These calculated values have been blurred a little, so none is exact

compound & symmetry & case & functional & remark & result \\
\hline
monoclinic InGaZnO$_{4}$ & P2/m, monoclinic & Si-on-Ga substitution complexed with the In vacancy, long-range-ordered alloy & approximate HSE06 & Si_Ga–v_In(+1) can rearrange into a lower defect; the host may rearrange around Si_Ga–v_In(+1); Si_Ga–v_In can rearrange into a lower defect & (+1/-1) CTL above the VBM 0.97 eV \\
sinoite (Si$_{2}$N$_{2}$O) & - & antisite O on the N sublattice complexed with the N vacancy & approximate HSE06 & O_N–v_N(-4) may not be converged; at or just beyond a band edge in HSE06 & (-2/-4) CTL above the VBM 6.41 eV \\
cubic Y2O3 & Ia-3 & F on O's site next to F on O's site & approximate HSE06 & - & (0/-1) CTL above the VBM 4.43 eV \\
4H-SiC & - & Ti-on-Si substitution complexed with the C vacancy & approximate HSE06 & - & (-1/-2) CTL above the VBM 2.2 eV \\
baddeleyite-type HfO$_{2}$ & - & W-on-Hf substitution complexed with interstitial O & approximate HSE06 & the host may rearrange around W_Hf–O_i(-3); the host may rearrange around W_Hf–O_i(-4) & (-3/-4) CTL above the VBM 5.44 eV \\
α-GaN & - & Zn-on-Ga substitution complexed with the Ga vacancy & approximate HSE06 & Zn_Ga–v_Ga can rearrange into a lower defect & (-2/-3) CTL above the VBM 2 eV \\
α-Al$_{2}$O$_{3}$ & R$\bar{3}$c, rhombohedral & Y-on-Al substitution complexed with a Zr-on-Al substitution & approximate HSE06 & - & (0/-1) CTL above the VBM 6.35 eV \\
diamond (C) & - & B on a lattice site complexed with the H interstitial & approximate HSE06 & - & (0/-1) CTL above the VBM 3.83 eV \\